Estimated by a model fitted to DFT

WSi2(110)/CsS(010) by estimated r2SCAN+rVV10 (remark: this method failed a lab check: work of separation) => work of separation 0.97 J/m²